Machine-learning estimates, not calculations

Compound; Theory; Remark; W_sep [J m-2]
Pt3Sn(111) on BaO(001) (rock salt structure); estimated r2SCAN+rVV10; this method failed a lab check: a work of adhesion's change between two substrates; 1.02
Rh (111) on TiSi2 (111) [Fddd]; estimated r2SCAN+rVV10; -; 4.55
Zn (0001)/Sc-terminated ScB2 (0001) (aluminium diboride type) stack; estimated r2SCAN+rVV10; this method has passed no lab check, and failed one on pairs that react; 2.42
Ga2AsP (100) [zincblende (110)] on Sr2B2O5 (001); estimated r2SCAN+rVV10; -; 1.19
F-43m CdSe(100) on F-43m NbRuSb(100); estimated r2SCAN+rVV10; -; 1.68
6H SiC (0001)A on CaCrO4 (110); estimated r2SCAN+rVV10; -; 2.53
LaYO3 (100) on KH (100); estimated r2SCAN+rVV10; -; 0.6
ZrN (100) on Sr2Ge (010); estimated r2SCAN+rVV10; this method failed a lab check: work of separation; 1.1